Estimated by a model fitted to DFT

{"compound": "cubic ScS(100)/body-centered cubic W(110)", "method": "ML-predicted r2SCAN+rVV10", "separation work [J m-2]": 2.2}
{"compound": "body-centered cubic V(110)/hexagonal Hf5Al3N(10-11)", "method": "ML-predicted r2SCAN+rVV10", "separation work [J m-2]": 3.9}
{"compound": "L12 TmIn3(100)/orthorhombic NiGe(001)", "method": "ML-predicted r2SCAN+rVV10", "separation work [J m-2]": 2.2}
{"compound": "P-6m2 WC(10-10) on C2/c CaAl4O7(100)", "method": "ML-predicted r2SCAN+rVV10", "remark": "this method failed a lab check: work of separation", "separation work [J m-2]": 1}